Machine-learned estimates follow: all values approximate what the named method would give, and none is a calculation or measurement. Some random noise has been added.

At the ML-predicted HSE level, the total binding energy for the Ga3BiV cluster in germanium (remark: all defects neutral) is 3.4 eV.
When Pt₂Ge on Ge(001) with the selenium-on-Ge substitution at the interface (remark: an idealized interface) is treated with ML-predicted r²SCAN, the bulk-to-interface transfer energy (dopant energy at the best interface site minus that in the semiconductor) is -1.52 eV.
Modelling palladium in an interstitial position complexed with a selenium-on-nitrogen substitution in c-BN with ML-predicted HSE, one finds that the pair binding energy for neutral defects (isolated defects minus complex) is 0.7 eV.
We report the ML-predicted HSE attachment energy (one extra neutral interstitial joining a neutral cluster, positive if bound) for an interstitial aluminum atom added to the dopant-decorated vacancy C3V in diamond-cubic Ge (Fd-3m) as about 6.0 eV.
Q: What is the ML-predicted HSE binding energy (positive if they attract) (between neutral defects) for the (Ptᵢ + Sb_Zr) complex in monoclinic HfZrO₄ (HZO) (Pc, monoclinic, an ordered alloy)? A: 1.90 eV.
ML-predicted HSE association energy for neutral pair from neutral constituents (energy cost of separating the pair) for the complex formed by Li at an interstitial site and Li at an interstitial site in zinc-blende GeSi (F-43m, alloy in an ordered configuration): 0.8 eV.
We report the ML-predicted r²SCAN segregation energy (negative when the best interface site is more stable than a site inside the semiconductor) for a-Si₀.₉Ge₀.₁O₂ on Si(001) with an extra platinum atom between lattice sites at the interface (remark: an idealized interface; a learned potential made the glass) as 0.1 eV.
Evaluating the relaxed work of separation (impurity left on the energetically preferred surface) for Cd(0001) in contact with TiO2-terminated cubic perovskite-type BaTiO₃(001) across an interface containing an amount of sulfur equivalent to 0.58 ML (remark: not checked against measurements) with ML-predicted r²SCAN gives 0.55 J/m².
Turning to carbon substituting for silicon next to the silicon vacancy in O4SiZr (I41/amd, no. 141), the ML-predicted HSE E_bind for neutral defects (positive means attraction) amounts to about 0.4 eV.
Going by ML-predicted HSE, the E$_{b}$ (energy released on pairing) for neutral pair from neutral constituents for the (Hf$_\text{i}$ + W$_\text{i}$) complex in CuAu-I ordered In$_{0.5}$Ga$_{0.5}$As (P-4m2, #115, an ordered alloy) should be about 2.03 eV.
Question: For Zr on Si's site next to interstitial Ag in zinc-blende SiGe (F-43m, an ordered alloy), what is the binding energy (positive if they attract) (between neutral defects) in ML-predicted HSE? Answer: 1.9 eV.
Modelling substitutional carbon at the junction of Ni and Si(001) (remark: an idealized interface) with ML-predicted r²SCAN, one finds that the interface segregation energy is -0.5 eV.
Question: For the Ir(111)/Ti-terminated Mn5Si3-type Ti₅Si₃(101̄1) junction incorporating 9.0 atoms/nm² of fluorine (remark: this method has passed no lab check, and failed one on pairs that react), what is the interfacial work of separation (both surfaces relaxed, impurity retained by the one that binds it more strongly) in ML-predicted r2SCAN+rVV10? Answer: 1.6 J/m².
Estimated work of separation (relaxed, with the impurity staying on whichever surface gives the lower energy) for Al(111) on rutile-type MgF₂(110) with 2.5e14 atoms/cm² of chlorine where the two meet (remark: this method failed a lab check: a work of adhesion's change between two substrates) (ML-predicted r2SCAN+rVV10): about 0.2 J/m².
Next is the vacancy-Cu pair (V_O–Cuᵢ) in rutile O₂Sn, where ML-predicted HSE puts the binding energy of the complex for neutral pair from neutral constituents (positive = bound) at 1.5 eV.
Modelling Os(0001)/TaN(101̄1) (ε-TaN type) with sulfur at a coverage of 0.59 ML between film and substrate (remark: not checked against measurements) with ML-predicted r²SCAN, one finds that the relaxed work of separation (impurity left on the energetically preferred surface) is about 1.3 J/m².
The ML-predicted r²SCAN result for the interface segregation energy of the Bi_Si substitutional defect at the interface between Hf₂Cu and Si(110) (remark: an idealized interface) is -0.78 eV.
In the ML-predicted r2SCAN+rVV10 description of an interface holding an amount of sulfur equivalent to 1.00 ML between Au(001) and anti-CdI2-type Nb₂C(011̄2) (remark: this method has passed no lab check, and failed one on pairs that react), the interfacial work of separation (both surfaces relaxed, impurity retained by the one that binds it more strongly) is 0.6 J/m².
